Ni(111) on CaF2(111) (fluorite structure)
functional: ML-r²SCAN+rVV10
remark: this method failed a lab check
work of separation: 0.5 J/m²

interface between Bi (0001) and NaCl (001) (rock salt type)
functional: ML-r²SCAN+rVV10
remark: this method failed a lab check
work of separation: 0.2 J/m²

Sr(111) on Nb2O5(100) (B-type pentoxide structure)
functional: ML-r²SCAN+rVV10
remark: this method failed a lab check
work of separation: 2.3 J/m²

interface between Cd (0001) and LaScO3 (010) (orthorhombic perovskite type)
functional: ML-r²SCAN+rVV10
remark: this method failed a lab check
work of separation: 1.2 J/m²

interface between Ni (111) and SnO (001) (litharge type)
functional: ML-r²SCAN+rVV10
remark: this method failed a lab check
work of separation: 1.8 J/m²

interface between CuZn (110) and Ca-terminated CaZrO3 (010) (orthorhombic perovskite type)
functional: ML-r²SCAN+rVV10
remark: this method failed a lab check
work of separation: 1.0 J/m²

interface between Au (111) and Sc-terminated ScB2 (0001) (aluminium diboride type)
functional: ML-r²SCAN+rVV10
remark: this method failed a lab check
work of separation: 3.9 J/m²

interface between Cu3Au (111) and TiB (210) (FeB type)
functional: ML-r²SCAN+rVV10
remark: this method failed a lab check
work of separation: 3.4 J/m²

K(110) on MgTiO3(10−14) (ilmenite structure)
functional: ML-r²SCAN+rVV10
remark: this method failed a lab check
work of separation: 0.6 J/m²

interface between Al (111) and SiO2 (111) (α-cristobalite structure)
functional: ML-r²SCAN+rVV10
remark: this method failed a lab check
work of separation: 0.6 J/m²

interface between Pb (111) and VB (111) (CrB type)
functional: ML-r²SCAN+rVV10
remark: this method failed a lab check
work of separation: 1.8 J/m²

Na(110) on NiGe(210) (MnP structure)
functional: ML-r²SCAN+rVV10
remark: this method failed a lab check
work of separation: 1.4 J/m²

CuZn(110) on YTaO4(010) (M′-fergusonite structure)
functional: ML-r²SCAN+rVV10
remark: this method failed a lab check
work of separation: 0.5 J/m²

interface between V (110) and Hf-terminated SrHfO3 (010) (orthorhombic perovskite type)
functional: ML-r²SCAN+rVV10
remark: this method failed a lab check
work of separation: 2.0 J/m²

Zn(0001) on LiF(001) (rock salt structure)
functional: ML-r²SCAN+rVV10
remark: this method failed a lab check
work of separation: 0.3 J/m²

Sn(100) on Mo-ended Mo2B(001) (CuAl2 structure)
functional: ML-r²SCAN+rVV10
remark: this method failed a lab check
work of separation: 3.2 J/m²

interface between Zn (0001) and SnO2-terminated BaSnO3 (001) (cubic perovskite type)
functional: ML-r²SCAN+rVV10
remark: this method failed a lab check
work of separation: 1.1 J/m²

Ag(111) on ReB2(10−10) (rhenium diboride structure)
functional: ML-r²SCAN+rVV10
remark: this method failed a lab check
work of separation: 2.7 J/m²

interface between CuPd (110) and TiC (110) (rock salt type)
functional: ML-r²SCAN+rVV10
remark: this method failed a lab check
work of separation: 3.9 J/m²

interface between Pt (111) and N-terminated Ti3AlN (001) (antiperovskite type)
functional: ML-r²SCAN+rVV10
remark: this method failed a lab check
work of separation: 4.5 J/m²

interface between RuAl (110) and CaTiO3 (001) (orthorhombic perovskite type)
functional: ML-r²SCAN+rVV10
remark: this method failed a lab check
work of separation: 1.4 J/m²

Sn(100) on LiCl(001) (rock salt structure)
functional: ML-r²SCAN+rVV10
remark: this method failed a lab check
work of separation: 0.3 J/m²

interface between Rh (111) and Mo2C (110) (ζ-Fe2N type)
functional: ML-r²SCAN+rVV10
remark: this method failed a lab check
work of separation: 4.7 J/m²

Ru(0001) on CoSi(110) (FeSi structure)
functional: ML-r²SCAN+rVV10
remark: this method failed a lab check
work of separation: 4.3 J/m²

interface between Fe (110) and ZrO2 (001) (baddeleyite structure)
functional: ML-r²SCAN+rVV10
remark: this method failed a lab check
work of separation: 1.9 J/m²

interface between Rh (111) and Zr-terminated ZrB2 (0001) (aluminium diboride type)
functional: ML-r²SCAN+rVV10
remark: this method failed a lab check
work of separation: 5.9 J/m²

interface between Ir (001) and V-terminated SrVO3 (001) (cubic perovskite type)
functional: ML-r²SCAN+rVV10
remark: this method failed a lab check
work of separation: 2.3 J/m²

interface between Pb (001) and Ta-terminated Ta2N (0001) (ε-Fe2N type)
functional: ML-r²SCAN+rVV10
remark: this method failed a lab check
work of separation: 2.6 J/m²

interface between Os (0001) and Ta-terminated TaB2 (0001) (aluminium diboride type)
functional: ML-r²SCAN+rVV10
remark: this method failed a lab check
work of separation: 6.4 J/m²

interface between Fe (110) and HfO2 (110) (polar orthorhombic hafnia structure)
functional: ML-r²SCAN+rVV10
remark: this method failed a lab check
work of separation: 2.0 J/m²

interface between Cu3Au (111) and LiYF4 (112) (scheelite type)
functional: ML-r²SCAN+rVV10
remark: this method failed a lab check
work of separation: 0.4 J/m²

interface between Cu3Au (111) and Li2SiO3 (100) (lithium metasilicate type)
functional: ML-r²SCAN+rVV10
remark: this method failed a lab check
work of separation: 0.5 J/m²